compound; symmetry; method; result
Ni3Pd5; Cmmm; ML-r²SCAN; mean linear thermal expansion at 300 K 13.2 ppm/K
Na3TlO3; P42/mbc; ML-r²SCAN, quasi-harmonic to first order; mean linear thermal expansion at 300 K by r2SCAN 22.0 10⁻⁶/K
Mn3PaO6; P1; ML-r²SCAN, quasi-harmonic to first order; mean linear thermal expansion at 300 K by r2SCAN 8.2 10⁻⁶/K
Ca2(SO3)(SO4); P-1; ML-r²SCAN, quasi-harmonic to first order; mean linear thermal expansion at 300 K by r2SCAN 15.7 10⁻⁶/K
CsK(ClO4)2; P21/m; ML-r²SCAN, quasi-harmonic to first order; mean linear thermal expansion at 300 K by r2SCAN 32.0 10⁻⁶/K
CoNi4; R-3m; ML-r²SCAN; mean linear thermal expansion at 300 K 11.2 ppm/K
Mg6ZnC3; Ia-3; ML-r²SCAN, quasi-harmonic to first order; mean linear thermal expansion at 300 K by r2SCAN 13.8 10⁻⁶/K
B4Co; Cm; ML-r²SCAN; mean linear thermal expansion at 300 K 5.0 ppm/K